Calculated results with some random noise added

Calculations on the +3 state of Al interstitial in Si2N2O (orthorhombic) with approximate r2SCAN yield a diffusion barrier (along [0 0 1]) of 1.18 eV.
With approximate r2SCAN, we obtain for N on interstitial sites in charge state +3 in hexagonal La2O3 a diffusion barrier (within the (0 0 1) plane) of 0.84 eV.